Machine-learning estimates for possibly hypothetical materials:

Q: What does ML-DFT (r2SCAN) give for amorphous Si73La27 oxynitride with 19% N (remark: a learned potential made the glass)?
A: The estimated gap with tail states is 3.6 eV.

Q: What does ML-r2SCAN with HSE06 band edges give for Ga$_{2}$AsSb (001) with a titanium trialuminide overlayer (remark: this method failed a lab check)?
A: The electron barrier is 0.0 eV.

Q: What does ML-DD-RSH-CAM give for Ge on Ca's site in Ca2GeSnO6 (space group P21/c) (remark: further charges may be stable)?
A: The transition level above valence band (+1/0) is 3.8 eV.

Task: estimate the ML-DFT (r2SCAN) result for hexagonal HfZrAs(10-11) (space group #189).
Answer: surface energy 1.8 J/m²

Q: What does ML-r2SCAN with HSE06 band edges give for C$_{As}$ in monoclinic rhodium diarsenide (space group #14) (defect formation energy minimized over growth conditions) (remark: further charges may be stable)?
A: The formation energy with Fermi level in mid gap is 3.4 eV.

Q: What does ML-hybrid DFT (HSE06) give for triclinic Al$_{3}$GaTe$_{3}$Ir$_{2}$S$_{3}$ (space group #2)?
A: The estimated band gap is 1.3 eV.

Q: What does ML-DFT (r2SCAN) give for tetragonal CuAl$_{2}$GeAs$_{4}$ (space group #111)?
A: The estimated band gap is 0.0 eV.

Task: estimate the ML-hybrid DFT (HSE06) result for monoclinic Ca$_{2}$CdSnCl$_{8}$ (space group #10).
Answer: estimated band gap 3.9 eV

Task: estimate the ML-RPBE result for the (301) surface of Cr3Pd2 (space group I4/mmm).
Answer: adsorption energy of C by RPBE 1.6 eV

Task: estimate the ML-r2SCAN+rVV10 with HSE06 band edges result for Te$_{Se}$ in monoclinic Tl$_{2}$HfSe$_{3}$ (space group #11) (remark: further charges may be stable).
Answer: transition level above valence band (+1/0) 0.0 eV

Q: What does ML-HSE06+SOC give for the junction between In$_{0.0625}$Al$_{0.625}$Ga$_{0.3125}$As$_{0.8125}$P$_{0.1875}$ and In$_{0.5}$Al$_{0.5}$As$_{0.875}$P$_{0.125}$ (substrate: InP(001)) (remark: this method failed a lab check)?
A: The electron barrier from the first layer into the second is -0.1 eV.

Q: What does an ML model of the study of adsorption in HSE06 (starting from r2SCAN's structures) give for orthorhombic GaLuO$_{3}$(100) (space group #62)?
A: The adsorption energy of F by HSE06 is 0.6 eV.